# Neural-network predictions for known or invented materials (not simulated directly)

Formula & Space group & Theory & Result \\
\hline
monoclinic Ce1 Cu1 S1 Te1 & P21/c, monoclinic & ML-DFT (r2SCAN) & high-frequency dielectric constant ε_∞ (r2SCAN) 11.6 \\
KRb2V3Mo3O18 & Pnma & ML-DFT (r2SCAN) & ε_∞ 3.42 \\
monoclinic Ac1 Al2 F10 Li1 & C2/m, monoclinic & ML-DFT (r2SCAN) & ε_∞ 2.12 \\
triclinic F36 Nb1 Y11 & P1, triclinic & ML-r2SCANh & ε_∞ 2.51 \\
monoclinic Cd3 O9 S2 & P21/m, monoclinic & ML-hybrid DFT (HSE06) & ε_∞ 2.82 \\
orthorhombic Ba1 O20 Ra3 Ti8 & Cmcm, orthorhombic & ML-DFT (r2SCAN) & high-frequency dielectric constant ε_∞ (r2SCAN) 4.88 \\
monoclinic Fe1 Li2 Mg1 O4 & Cc, monoclinic & ML-hybrid DFT (HSE06) & ε_∞ 4.71 \\
triclinic C10H16B2Cl6P2 & P-1, triclinic & ML-hybrid DFT (HSE06) & ε_∞ 2.69 \\
ScMnO3 & Pnma & ML-hybrid DFT (HSE06) & ε_∞ 5.18 \\
Ba7HgP2F10 & Cmce & ML-DFT (r2SCAN) & ε_∞ 4.01 \\
monoclinic Ga1 O3 Sb1 & C2/c, monoclinic & ML-hybrid DFT (HSE06) & ε_∞ 4.14 \\
RbMgInSn3As6 & C2/m & ML-hybrid DFT (HSE06) & ε_∞ 10.4 \\
LaOCl & P4/nmm & ML-PBEsol+U & ε_∞ 4.25 \\
monoclinic F11 Mn6 O1 & C2, monoclinic & ML-r2SCAN+U and HSE06 & ε_∞ 3.02 \\
Sr2CoIrO6 & P-1 & ML-HSE06, on the structure from r2SCAN+U & ε_∞ 6.43 \\
monoclinic Ge2 Mg1 Na4 S6 & C2, monoclinic & ML-DFT (r2SCAN) & high-frequency dielectric constant ε_∞ (r2SCAN) 4.36 \\
triclinic F3 O1 P1 & P1, triclinic & ML-r2SCAN and r2SCAN+rVV10 & ε_∞ 1.95 \\
monoclinic Br6 Gd1 Na3 & P21/c, monoclinic & ML-DFT (r2SCAN) & ε_∞ 3.05 \\
K2Pb2Ge2O7 & P-3 & ML-DFT (r2SCAN) & ε_∞ 3.46 \\
triclinic As6 Ca1 O24 Th4 & P1, triclinic & ML-hybrid DFT (HSE06) & ε_∞ 3.14 \\
tetragonal As2 Mg1 Si1 & P-4m2, tetragonal & ML-DFT (r2SCAN) & high-frequency dielectric constant ε_∞ (r2SCAN) 9.2 \\
monoclinic Al1 As1 O4 & P21/m, monoclinic & ML-DFT (r2SCAN) & ε_∞ 3.03 \\
orthorhombic Ho1 O12 Y7 & I212121, orthorhombic & ML-hybrid DFT (HSE06) & ε_∞ 3.54 \\
rhombohedral Ca1 Ga1 O3 & R3, rhombohedral & ML-hybrid DFT (HSE06) & ε_∞ 3.28 \\
triclinic Ba11 Bi1 Cu6 O36 W6 & P1, triclinic & ML-r2SCAN+U and HSE06 & ε_∞ 4.71 \\
trigonal Cs5 Cu1 Ga1 Nd1 Se6 & P-31c, trigonal & ML-hybrid DFT (HSE06) & ε_∞ 4.34 \\
monoclinic Ba1 Se3 Ti1 & Cc, monoclinic & ML-hybrid DFT (HSE06) & ε_∞ 9.6 \\
orthorhombic Ag1 Cs2 Nb1 S4 & Fddd, orthorhombic & ML-r2SCAN and r2SCAN+rVV10 & ε_∞ 3.91 \\
SmOF & R-3m & ML-DFT (r2SCAN) & ε_∞ 3.36 \\
triclinic Cl12 Y2 Zn1 & P-1, triclinic & ML-r2SCAN and r2SCAN+rVV10 & ε_∞ 3.06 \\
tetragonal Nb1 O5 Sb1 & P4, tetragonal & ML-DFT (r2SCAN) & high-frequency dielectric constant ε_∞ (r2SCAN) 4.56 \\
rhombohedral Ag4 Gd2 S3 Se4 Si1 & R-3m, rhombohedral & ML-DFT (r2SCAN) & high-frequency dielectric constant ε_∞ (r2SCAN) 7.86 \\